Estimated by a model fitted to DFT

corundum (alumina), Be–Zr complex (Be_{Al}–Zr_{Al}); ML-estimated HSE06; E_bind (> 0 is attractive) for (Be_{Al}-Zr_{Al})^× formed from Be_{Al}′ + Zr_{Al}^•: 0.81 eV
monoclinic hafnium oxide, Al–Se complex (Al_{Hf}–Se_{O}); ML-predicted HSE06; E_bind (> 0 is attractive) for (Al_{Hf}-Se_{O})^••••••• formed from Al_{Hf}^• + Se_{O}^••••••: 3.64 eV
c-indium oxide, Ag–Al complex (Ag_{In}–Al_{In}); ML-estimated HSE06; E_bind (> 0 is attractive) for Fermi level at the host's own trapped hole's level: 0.08 eV
tungstenite (tungsten disulfide) (P63/mmc), Cd–H complex (Cd_{W}–H_{i}); ML-predicted HSE06 (remark: shallow levels aren't counted); (0/-) level relative to the valence band maximum: 0.17 eV
rutile titanium dioxide, diffusion of interstitial Fe, q = +3; ML-HSE06; migration barrier: 1.04 eV
cubic yttrium oxide (Ia-3), Hf–Sr complex (Hf_{Y}–Sr_{Y}); estimated HSE06 (remark: shallow levels aren't counted); (+/0) level relative to the valence band maximum: 0.37 eV
zinc-blende gallium antimonide (F-43m), Cl–Te complex (Cl_{Sb}–Te_{Sb}); estimated HSE06; E_bind (> 0 is attractive) for Fermi level at the conduction band minimum: 0.38 eV
germanium-I, Sb–Li complex (Sb_{Ge}–Li_{i}); ML-estimated HSE06; E_bind (> 0 is attractive) for (Sb_{Ge}-Li_{i})^•• formed from Sb_{Ge}^• + Li_{i}^•: -0.3 eV
zinc-blende indium phosphide (F-43m), Ga–K complex (Ga_{P}–K_{i}); estimated HSE06; E_bind (> 0 is attractive) for Fermi level at the conduction band minimum: 0.78 eV
4H-silicon carbide, diffusion of interstitial Fe, q = +1; ML-predicted r2SCAN; migration barrier: 2.35 eV
wurtzite gallium nitride, Y–F complex (Y_{Ga}–F_{i}); ML-HSE06; E_bind (> 0 is attractive) for (Y_{Ga}-F_{i})^• formed from Y_{Ga}^× + F_{i}^•: 0.55 eV
zinc-blende gallium arsenide (F-43m), Y–vacancy complex (Y_{Ga}–V_{Ga}); ML-HSE06; E_bind (> 0 is attractive) for (Y_{Ga}-V_{Ga})′ formed from Y_{Ga}^× + V_{Ga}′: 0.41 eV
diamond cubic silicon, Al–Na complex (Al_{Si}–Na_{Si}); ML-estimated HSE06; E_bind (> 0 is attractive) for (Al_{Si}-Na_{Si})′ formed from Al_{Si}′ + Na_{Si}^×: 0.72 eV
B4 zinc oxide, Hf–H complex (Hf_{Zn}–H_{i}); ML-predicted HSE06 (remark: shallow levels aren't counted); (3+/+) level relative to the valence band maximum: 2.28 eV
CuAu-I ordered In0.5Ga0.5As (P-4m2), Hf–H complex (Hf_{Ga}–H_{i}), alloy in an ordered configuration; estimated HSE06; E_bind (> 0 is attractive) for Fermi level in the middle of the gap: -0.19 eV
cubic calcium fluoride, vacancy–O complex (V_{F}–O_{i}); estimated HSE06; E_bind (> 0 is attractive) for (V_{F}-O_{i})′ formed from V_{F}^• + O_{i}′′: 2.38 eV
cubic boron nitride, As–F complex (As_{N}–F_{N}); ML-estimated HSE06 (remark: shallow levels aren't counted); (0/2-) level relative to the valence band maximum: 5.42 eV
cubic diamond (carbon), substitutional Be dopant neighboring interstitial vanadium; ML-predicted HSE06; E_bind (> 0 is attractive) for (Be_{C}-vanadium_{i})^• formed from Be_{C}′ + vanadium_{i}^••: 5.25 eV
A-type lanthanum oxide, C–Ni complex (C_{O}–Ni_{i}); surrogate HSE06; E_bind (> 0 is attractive) for (C_{O}-Ni_{i})^•• formed from C_{O}^•• + Ni_{i}^×: 1.18 eV
argutite (germanium dioxide), N–Sc complex (N_{O}–Sc_{Ge}); estimated HSE06 (remark: shallow levels aren't counted); (4+/3+) level relative to the valence band maximum: 0.76 eV
ZrSiO4 (I41/amd), La on Zr's site next to Zn on Zr's site; ML-HSE06; E_bind (> 0 is attractive) for neutral defects: 0.88 eV
ordered Hf0.5Zr0.5O2 (Pc), Ti–W complex (Ti_{Zr}–W_{Hf}), alloy in an ordered configuration; ML-estimated HSE06 (remark: shallow levels aren't counted); (2-/4-) level relative to the valence band maximum: 5.09 eV
rock-salt magnesium oxide, diffusion of Mg-site Nb via Mg vacancies, q = -2; surrogate HSE06; migration barrier: 2.81 eV
zinc-blende aluminum arsenide, diffusion of interstitial Ni, q = +1; ML-predicted r2SCAN; migration barrier: 0.32 eV